Estimates, from a fitted model

For each compound: ML-estimated volume per atom V₀ [Å³/atom]; ML-estimated hardness [HV]
Ba2Nb2Se4O15 = 15.6 365
CaGe0.6O5Si1.4 (P-1) = 11.0 867
Ba2YbBiO6 = 15.5 774
Ag2LiK3TeO6 = 15.8 252
TbCl3O9 = 14.7 173
AlNd4SbS9 = 23 357
NiV3 = 13.0 709
LiAl2Ba4La8Cl3O18 = 17.4 563
CuFe2P2O8 = 11.2 729
BaBePF = 18.7 556
Ba3Ag6As4 = 24 194
Y2Sr2K6Si7Se22 = 28 193
Co4P2O7 = 11.3 686
Te6I2O11 = 17.9 289
Tl8Hg7Ag2I6 = 31 62
Co9PrGe4 = 13.2 857